Estimates for ideal, clean interfaces

- ThN(100)/TiGe2(010) stack: ML-predicted r2SCAN+rVV10 interfacial work of separation 1.8 J m-2
- Cmcm Pd3Te2(110) on R-3m Bi(01-12): ML-predicted r2SCAN+rVV10 interfacial work of separation 1.2 J m-2
- Tb(10-10)/HfB2(11-20) stack: ML-predicted r2SCAN+rVV10 interfacial work of separation 4.1 J m-2
- Sr3SnO(110)/ScGe(111) stack: ML-predicted r2SCAN+rVV10 interfacial work of separation 0.9 J m-2
- Fm-3m ThN(100) on Im-3m Na(110): ML-predicted r2SCAN+rVV10 interfacial work of separation 0.5 J m-2
- Cu3Au(100)/SrTiO3(100) stack: ML-predicted r2SCAN+rVV10 (remark: this method failed a lab check: work of separation) interfacial work of separation 2 J m-2
- Pmmn Ag3Sn(001) on Fm-3m InTe(100): ML-predicted r2SCAN+rVV10 interfacial work of separation 0.9 J m-2
- MoSe2(0001)/hexagonal GaN(0001)B stack: ML-predicted r2SCAN+rVV10 interfacial work of separation 0.4 J m-2